Estimates, from a fitted model

Columns: ML-estimated electrical resistivity [μΩ-cm]; ML-estimated shear modulus [GPa]
PrNi$_4$Sb$_{12}$ | 88, 46.2
Ce3InC0.934N0.0243P0.0008 | 162, 33.5
Y$_2$Fe$_3$Ge$_4$ | 211, 54
LaPtGa3 | 38.7, 40.8
AlPtGe | 25.5, 37.5
BaNiSnAs2 | 78, 28.7
KFe2Sb2 | 261, 16.1
ZrRhB | 81, 82